Estimated by a model fitted to DFT

[ML-r²SCAN+rVV10] tetragonal W2B(101)/trigonal Ni2In3(0001) junction: work of separation = 3.02 J/m²
[ML-r²SCAN+rVV10] hexagonal WB2(0001)/cubic NaCl(110) junction (remark: this method failed a lab check: work of separation): work of separation = 0.78 J/m²
[ML-r²SCAN+rVV10] Cmcm BaPd(010) on I41/a SrWO4(112) (remark: this method failed a lab check: work of separation): work of separation = 0.59 J/m²
[ML-r²SCAN+rVV10] CsCl-type TbZn(110)/monoclinic HfS3(001) junction (remark: this method failed a lab check: work of separation): work of separation = 2.18 J/m²